Rough figures, taken from calculations and perturbed at random.

For nitrogen substituted for arsenic at the interface of Al0.25Ga0.75As grown on GaAs(001) (0.78×10¹⁴ per cm²), approximate DFT (r2SCAN) gives the segregation energy (from the interior of GaAs) as about -0.40 eV.
The approximate hybrid DFT (HSE06) number for the binding energy (positive if they attract) (Fermi level at mid-gap) of Ge on Si's site next to interstitial F in diamond cubic Si (Fd-3m) is -0.01 eV.
[approximate DFT (r2SCAN)] The activation energy of diffusion for vacancy-mediated gold diffusion on the tungsten sublattice in bcc W is 4.4 eV.
Result for Cl on O's site next to Cu on Zn's site in wurtzite ZnO (P63mc), approximate PBE0 level, transition level above valence band (+1/0): about 2.66 eV.
For the work of separation of the V-ended A15-structured trivanadium silicide (001)–titanium(0001) interface, approximate r2SCAN+rVV10 yields about 4.53 J/m².
Entry for hafnium hopping between interstitial positions in orthorhombic YF3 (charge state +2) (remark: At the highest saddle the closed shell isn't the lowest electronic state): approximate DFT (r2SCAN) migration barrier (along [0 1 0]) = 1.58 eV.
If you need the activation energy of diffusion for In migration by the vacancy mechanism in Ti (P63/mmc, hcp, on Ti's site, paired with a vacancy of Ti), approximate DFT (r2SCAN) gives 2.6 eV.
What does approximate DFT (r2SCAN) give for the segregation energy (from the interior of GaAs) of substitutional Sn on the Al or Ga site at the Al0.5Ga0.5As/GaAs(001) heterointerface (1.56×10¹⁴ per cm²)? about -0.1 eV.
For a system consisting of silver hopping between interstitial positions in polar orthorhombic HfO2 (charge state +1), the approximate DFT (r2SCAN) upper bound on the migration barrier (in all three dimensions) is about 1.97 eV.
Within the approximate hybrid DFT (HSE06) approximation, the segregation energy (from the interior of Si0.5Ge0.5) for an interfacial C_Ge or C_Si defect in the Si0.5Ge0.5/Si(001) heterostructure (1.69×10¹⁴ per cm²) (remark: the alloy is an ordered stand-in) takes the value about -0.16 eV.
Method: approximate DFT (r2SCAN); property: migration barrier (along [1 -1 0]); structure: lanthanum hopping between interstitial positions in monoclinic ZrO2 (charge state +3); value: about 1.87 eV.
Based on approximate r2SCAN (VASP, on a learned potential's structure, mesh ang: 32), the segregation energy per defect for a Σ3(112) grain boundary in Ir with B in hole 1 and S for its roomy atom and Si for its tight atom is estimated at -1.24 eV.
Within the approximate DFT (r2SCAN) approximation, the lowest energy found relative to the nearest pair (charge -3, 4.24 Å apart) for a titanium vacancy paired with fluorine incorporated on the oxygen sublattice in anatase (TiO2) takes the value 0.54 eV.
Our approximate r2SCAN+rVV10 estimate of the unrelaxed work of separation for tungsten disulfide monolayer in contact with molybdenum(111) is about 1.50 J/m².
With the approximate DFT (r2SCAN) functional, the unrelaxed work of separation for crystalline Ti3WC4 on amorphous HfSiO4 with 4.5 O/nm² between them (remark: a learned potential made the glass) works out to 1.2 J/m².
As for hexagonal cadmium selenide (11-20) on a tetragonal silver pertechnetate (112) substrate, the conduction offset (film less substrate) with approximate r2SCAN+rVV10 with HSE06 band edges comes out at about 0.29 eV.
